# A fitted model's guesses

When the (100) face of NaCuZnPuS₄ [No. 33] is calculated with ML-r2SCAN meta-GGA, the ionisation energy is 4.83 eV.
We ran ML-r2SCAN meta-GGA on the (10-14) surface of Th3ZrO8 [R-3m] and found that its ionisation energy is 6.03 eV.
When the (20-25) face of NdTeF [No. 166] is calculated with ML-r2SCAN meta-GGA (remark: 4f levels left out), the ionisation energy is 5.01 eV.
We ran ML-r2SCAN meta-GGA on the (010) surface of Rb2O2 [Immm] and found that its ionisation energy is 2.18 eV.